Surrogate-model predictions

Crystal  Symmetry  System  Functional  Result
4H-SiC  -  first-neighbour pair formed by Ag at a site normally held by C and As substituting for Si  ML-predicted HSE06  fixed-charge binding energy (q = 0) 1.33 eV
sapphire (Al2O3)  -  Cd on Al's site next to N on O's site  ML-predicted HSE06  binding energy for all-neutral constituents 1.25 eV
β-Ga2O3  -  extra O atom between lattice sites immediately neighbouring an interstitial N atom  surrogate HSE06  charge-neutral pair binding energy 0.65 eV
CaF2  Fm-3m  Co at an interstitial site immediately neighbouring Ba at a site normally held by Ca  ML-HSE06  E_B (neutral) 0.21 eV
HfZrO4  Pc  complex of Zn occupying one Hf site and Be at a site normally held by Hf at nearest-neighbour separation, an ordered alloy  ML-estimated HSE06  complex binding energy, Be_Hf(-2) + Zn_Hf(-2) → Be_Hf–Zn_Hf(-4) -0.22 eV
monoclinic HfO2  -  S_O-Be_i complex  surrogate HSE06  pair binding energy (S_O(0) + Be_i(0) → S_O–Be_i(0)) 0.45 eV
h-BN  P63/mmc  Fe_B-Ni_B pair  estimated HSE06  reaction energy gain for Fe_B(-1) + Ni_B(-2) → Fe_B–Ni_B(-3) -0.47 eV
α-quartz SiO2  -  As_Si-Sr_Si complex  ML-estimated HSE06  binding energy, neutral complex from neutral partners 3.89 eV